# Learned estimates of DFT results for real and hypothetical materials

AgGaS2 (I-42d), Sm dopant on a Ga site | ML-DD-RSH-CAM (remark: further charges may be stable; 4f levels left out) | transition level ε(0/+1) measured from the VBM 0.25 eV
amorphous Ta81Sc19 oxynitride with 28% N | an ML model of a learned potential | density (d) 6.09 g/cm^3